# Learned estimates of DFT results for real and hypothetical materials

AlCd4PTe4 [No. 216] was studied in ML-r2SCAN+rVV10, where its vibrational free energy (50 K) equals 23.6 meV/atom.
Within ML-r2SCAN+U, La2MgTeO6 [P-1] is found to have a gap slope with pressure of -2 meV/GPa.
B2CuMgPt5Y [No. 123] was studied in ML-r²SCAN, where its permittivity at 633 nm (ε1) equals -1.9.
Y2Sc4Nb3Fe3Si6 [P-4m2] was studied in ML-r²SCAN, where its elastic constant (C44) equals 65.4 GPa.
SiH28C31N4O9 [No. 2] was studied in ML-r²SCAN, where its strongest infrared line equals 2102 cm-1.
Sc4FeB5 (scandium iron boride) [No. 123] was studied in ML-r²SCAN, where its width of hyperbolic range equals 0.000 eV.
Within ML-r2SCAN shifted to the HSE06 gap, Co2Cr3RbS7Se [No. 35] is found to have a birefringence at long wavelengths of 0.39.
ErAsS [Imm2] was studied in ML-r2SCAN+rVV10, where its volume equals 20.5 Å³/atom.
V2MnRh9 intermetallic [No. 123] was studied in ML-r²SCAN, where its plasmonic quality −ε1/ε2 at 633 nm equals 0.31.
Within ML-r²SCAN, MnPt4 [I4/m] is found to have a states at Fermi level of 1.07 per eV per atom.
Within ML-r2SCAN + spin-orbit coupling, IO20PbScZr6 [No. 8] is found to have a valence spin splitting of 0.95 meV.
ScTa2Ru intermetallic [No. 71] was studied in ML-r²SCAN (remark: probably metallic, and in good metals electrons carry most of the heat), where its minimum lattice thermal conductivity equals 0.84 W/(m K).
Ba3C4N2 [No. 14] was studied in ML-r2SCAN shifted to the HSE06 gap + spin-orbit coupling, where its refractive index at 589 nm (along c) equals 2.40.
Within ML-r²SCAN, Pd3Zn2Bi intermetallic [No. 224] is found to have a volume of 16.2 Å³/atom.
Within ML-r2SCAN+rVV10, Cl6GeNaRb [No. 163] is found to have an electron mass (along c) of 2.49 m_e.
LaPt2Si (lanthanum platinum silicide) [No. 63] was studied in ML-r²SCAN, where its least unscreened plasma energy over polarisations equals 3.39 eV.
Within ML-r²SCAN, Ta2CrMn8Al [Cm] is found to have a highest plasma frequency of 1.70 eV.
GeO4Sr2 [No. 70] was studied in ML-r²SCAN, where its elastic constant (C33) equals 165 GPa.
TiPdSi2 (titanium palladium silicide) [No. 62] was studied in ML-r²SCAN, where its permittivity at 633 nm (ε1) equals 5.2.
PtS2Se3Y6 [No. 12] was studied in ML-r²SCAN, where its resistivity times mean free path along best axis equals 26.1 ×10⁻¹⁶ Ω m².
Within ML-r2SCAN + spin-orbit coupling, Ra4YO(BO3)3 [I-42d] is found to have a valence spin splitting of 3.08 meV.
Within ML-r²SCAN, Ca8Ga2S17Si3 [No. 18] is found to have a formation energy with spin-orbit coupling of -1.71 eV/atom.
AgNb6S8 (silver niobium sulfide) [No. 174] was studied in ML-PBEsol, where its states at Fermi level equals 0.283 per eV per atom.
In2Se7Te2Zn4 [No. 215] was studied in ML-r2SCAN+rVV10, where its estimated least direct gap with spin-orbit coupling equals 1.03 eV.